ML-r²SCAN+rVV10 gives the (211) face of Cr2Fe2O [No. 227] an electron work function of 4.06 eV.